Estimates for ideal, clean interfaces

{"formula": "I41/amd Sn(101) on Pna21 ZnCl2(100)", "xc": "surrogate r²SCAN+rVV10", "remark": "this method failed a lab check: work of separation", "work of separation [J/m2]": 0.5}